Machine-learning estimates, not calculations

Crystal	Symmetry	Case	Theory	Remark	Result
La2O3	P-3m1	Cl on the O site paired with a O vacancy carrying total charge +3, hexagonal	ML-estimated r2SCAN	-	diffusion barrier 1.36 eV
2H-WS2	P63/mmc	As_W substitution paired with Si in place of one S atom	ML-HSE06	shallow levels aren't counted	0/-1 level, VBM-referenced 0.39 eV
o-HfO2	Pca21	Be atom at an interstitial site next to interstitial Ni	ML-predicted HSE06	shallow levels aren't counted	energy of the +2/0 transition below the conduction band bottom 1.84 eV
Ga2O3	C2/m	diffusing Se interstitials with charge 0, β-phase	ML-predicted HSE06	-	migration enthalpy 0.35 eV
3C-SiC	-	Ti_i with charge +1	estimated HSE06	-	rate-limiting migration barrier 2.55 eV
CoSi2	Fm-3m	vacancy-mediated Fe diffusion, fluorite-type, on Co's site, paired with a vacancy of Co	ML-predicted r2SCAN	-	rate-limiting migration barrier 2.55 eV
Hf0.5Zr0.5O2 in hafnia's polar orthorhombic form, with Hf and Zr in alternate (001) planes	-	Mg on Zr's site next to interstitial H	estimated HSE06	-	complex binding energy with E_F at the conduction band's bottom -0.03 eV
α-quartz SiO2	-	Ga_O-Ga_Si complex	ML-predicted HSE06	shallow levels aren't counted	0/-1 level, VBM-referenced 5.31 eV
wurtzite GaN	P63mc	nearest-neighbor pair of interstitial Mn and substitutional Zr on the Ga sublattice	surrogate HSE06	shallow levels aren't counted	transition level above valence band (+4/+3) 0.09 eV
α-Al2O3	R-3c	La_Al substitution paired with interstitial Cu	ML-predicted HSE06	-	charge-conserving binding energy for La_Al(0) + Cu_i(+1) → La_Al–Cu_i(+1) 0.31 eV
cubic Sc2O3	Ia-3	1NN complex of the O vacancy with Sr on the Sc sublattice	ML-estimated HSE06	-	energy released by the reaction Sr_Sc(-1) + v_O(0) → Sr_Sc–v_O(-1) 0.18 eV
wurtzite ZnO	P63mc	single Ge atom replacing Zn and N occupying one O site side by side	estimated HSE06	-	binding energy of the neutral pair 2.82 eV
2H-WSe2	P63/mmc	interstitial Cr next to interstitial Ni	surrogate HSE06	shallow levels aren't counted	+2/+1 charge-state transition energy above the VBM 0.67 eV
MgO	Fm-3m	La on Mg's site next to interstitial vanadium (V, which isn't a vacancy)	ML-DFT-HSE06	-	Eb (energy released on pairing) for La_Mg^+1 + vanadium_i^0 + e⁻ ⇌ (La_Mg–vanadium_i)^0 0.71 eV
monoclinic ZrO2	-	K_Zr-H_i complex	surrogate HSE06	-	neutral binding energy 4.69 eV
TiO2	I41/amd	substitutional Zn on the Ti sublattice diffusing with a Ti vacancy in charge state -6, anatase	surrogate r2SCAN	-	migration enthalpy 2.05 eV
wurtzite AlN	-	Cl_N-Ti_Al complex	surrogate HSE06	-	binding energy associated with Cl_N(0) + Ti_Al(0) → Cl_N–Ti_Al(0) 1.46 eV
zinc-blende GaP	F-43m	Be on Ga's site next to Ge on Ga's site	estimated HSE06	-	complex binding energy with E_F at the valence band's top 0.35 eV
h-BN	P63/mmc	Ta substituting for B directly beside Na substituting for B	surrogate HSE06	shallow levels aren't counted	0/-1 level, VBM-referenced 3.71 eV
diamond-cubic Ge	-	complex of a monovacancy and a vanadium substitutional	estimated HSE06 hybrid DFT	-	binding energy (positive if they attract) (between neutral defects) 1.87 eV
bixbyite In2O3	-	single F atom replacing O with one S atom in place of a host O atom as its nearest neighbour	ML-HSE06	shallow levels aren't counted	transition level above valence band (+5/+3) 0.53 eV
Si	Fd-3m	0 state of the Fe_Si–V_Si complex, diamond-cubic	ML-predicted r2SCAN	-	migration energy 1.36 eV
zinc-blende ZnSe	-	As(i) in the -1 charge state	surrogate r2SCAN	-	hopping barrier for long-range diffusion 0.7 eV